These calculated values have been blurred a little, so none is exact

- β-gallium(III) oxide, C_{O}-S_{O} pair: approximate HSE06 (remark: the host may rearrange around C_O(+2)) complex binding energy for (C_{O}-S_{O})^+2 from C_{O}^+2 + S_{O}^0 (positive if bound) 0.07 eV
- HfZrO4 [Pc], C on O's site next to interstitial H, an ordered alloy: approximate HSE06 complex binding energy for neutral defects (positive if bound) 3.72 eV
- Ge (germanium), B_{Ge}-H_{i} pair: approximate HSE06 complex binding energy for neutral defects (positive if bound) 2.21 eV
- GaN (gallium nitride), P_{N}-Si_{Ga} pair: approximate HSE06 complex binding energy for neutral defects (positive if bound) 0.15 eV
- zinc-blende AlAs [F-43m], Be on Al's site next to a vacancy of Al: approximate HSE06 (remark: the host may rearrange around Be_Al–v_Al(0); Be_Al–v_Al can rearrange into a lower defect; v_Al can rearrange into a lower defect) complex binding energy for neutral defects (positive if bound) 1.11 eV
- hexagonal lanthana, Ge_{La}-N_{O} pair: approximate HSE06 (remark: Ge_La–N_O(+6) may not be converged; the host may rearrange around N_O(+5); N_O(+5) may not be converged) complex binding energy for (Ge_{La}-N_{O})^+6 from Ge_{La}^+1 + N_{O}^+5 (positive if bound) 0.92 eV
- monoclinic ZrO2 [P21/c], F on O's site next to interstitial H: approximate HSE06 complex binding energy for (F_{O}-H_{i})^0 from F_{O}^+1 + H_{i}^-1 (positive if bound) 0.44 eV
- Si (silicon), Ge_{Si}-Ge_{Si} pair: approximate HSE06 complex binding energy for neutral defects (positive if bound) 0.36 eV
- monoclinic HfO2 [P21/c], Lu on Hf's site next to Sc on Hf's site: approximate HSE06 complex binding energy for (Lu_{Hf}-Sc_{Hf})^-2 from Lu_{Hf}^-1 + Sc_{Hf}^-1 (positive if bound) -0.28 eV
- wurtzite ZnO [P63mc], Cl on O's site next to a vacancy of Zn: approximate HSE06 complex binding energy for neutral defects (positive if bound) 2.78 eV
- AlN (aluminum nitride), Ti_{Al}-H_{i} pair: approximate HSE06 complex binding energy for (Ti_{Al}-H_{i})^-2 from Ti_{Al}^-1 + H_{i}^-1 (positive if bound) 0.13 eV
- 4H-silicon carbide [P63mc], Al_{Si}-C_{i} pair: approximate HSE06 complex binding energy for (Al_{Si}-C_{i})^+1 from Al_{Si}^-1 + C_{i}^+2 (positive if bound) 1.69 eV
- zinc-blende Si0.5Ge0.5 [F-43m], B_{Ge}-B_{Si} pair, an ordered alloy: approximate HSE06 (remark: B_Si(-1) can rearrange into a lower defect) complex binding energy for (B_{Ge}-B_{Si})^-2 from B_{Ge}^-1 + B_{Si}^-1 (positive if bound) -1.07 eV
- MgO (magnesium oxide), Al_{Mg}-Ga_{Mg} pair: approximate HSE06 complex binding energy for neutral defects (positive if bound) 1.3 eV
- bixbyite indium(III) oxide, Zn_{In}-V_{In} pair: approximate HSE06 (remark: the host may rearrange around Zn_In–v_In(+2); the host may rearrange around Zn_In(+1); v_In(+2) can rearrange into a lower defect; the host may rearrange around v_In(+2)) complex binding energy for Fermi level at the host's own trapped hole's level (positive if bound) 0.37 eV
- alpha-quartz silica, Mg_{Si}-Cu_{i} pair: approximate HSE06 (remark: Mg_Si–Cu_i can rearrange into a lower defect; the host may rearrange around Mg_Si(+1); a lower state of Mg_Si(+1) may be missing) complex binding energy for p-type limit, EF = Ev (positive if bound) 0.53 eV
- HfSiO4 (hafnium silicate) [I41/amd], La_{Hf}-Y_{Hf} pair: approximate HSE06 complex binding energy for (La_{Hf}-Y_{Hf})^-1 from La_{Hf}^0 + Y_{Hf}^-1 (positive if bound) -0.14 eV
- α-Al2O3 [R-3c], C on Al's site next to a vacancy of Al: approximate HSE06 (remark: v_Al(+2) can rearrange into a lower defect; the host may rearrange around v_Al(+2); v_Al can rearrange into a lower defect) complex binding energy for (C_{Al}-V_{Al})^+3 from C_{Al}^+1 + V_{Al}^+2 (positive if bound) 0.65 eV
- diamond (carbon), Ge_{C}-Ge_{C} pair: approximate HSE06 complex binding energy for (Ge_{C}-Ge_{C})^0 from Ge_{C}^0 + Ge_{C}^0 (positive if bound) -2.46 eV
- 2H-molybdenum disulphide, C_{S}-H_{i} pair: approximate HSE06 complex binding energy for n-type limit, EF = Ec (positive if bound) 3.36 eV
- ZnSe (zinc selenide), V_{Zn}-V_{Zn} pair: approximate HSE06 (remark: v_Zn–v_Zn(0) can rearrange into a lower defect; the host may rearrange around v_Zn–v_Zn(0); v_Zn–v_Zn can rearrange into a lower defect) complex binding energy for (V_{Zn}-V_{Zn})^0 from V_{Zn}^0 + V_{Zn}^0 (positive if bound) 1.62 eV
- rutile SnO2 [P42/mnm], Nb on Sn's site next to Sb on Sn's site: approximate HSE06 complex binding energy for neutral defects (positive if bound) -0.13 eV
- BN [F-43m], Be on B's site next to O on N's site: approximate HSE06 complex binding energy for p-type limit, EF = Ev (positive if bound) 1.52 eV
- α-tin monoxide [P4/nmm], V_{O}-V_{Sn} pair: approximate HSE06 complex binding energy for neutral defects (positive if bound) 2.34 eV